# Learned estimates of DFT results for real and hypothetical materials

When Hf₂ZrNi₄Sb₄ (hafnium zirconium nickel antimonide) (#121) is calculated with ML-r2SCAN+rVV10, without spin-orbit coupling, over all directions, the electron effective mass m* is 0.78 m₀.
We ran ML-r2SCAN+rVV10 on Sn₂PuO₂Cl₄ (#12) and found that its electron effective mass m* is 18.3 m₀.
We ran ML-r²SCAN on Ce₃As₂N₂ (#12) and found that its electron effective mass m* is 13.8 m₀.
We ran ML-r2SCAN+rVV10 on LiAlSe₂ (lithium aluminum selenide) (#12) and found that its electron effective mass m* is 0.43 m₀.
When ordered Rb₀.₅K₁.₅PtBi (#2) is calculated with ML-r2SCAN+rVV10, the electron effective mass m* is 0.64 m₀.
We ran ML-r²SCAN on NaTlCdF₆ (sodium thallium cadmium fluoride) (#102) and found that its electron effective mass m* is 0.60 m₀.
We ran ML-r2SCAN+rVV10 on K2ZnSn2Se6 (P4/ncc) and found that its electron effective mass m* is 0.45 m₀.
We ran ML-r2SCAN+rVV10 on TlSbTeO₆ (#74) and found that its electron effective mass m* is 0.51 m₀.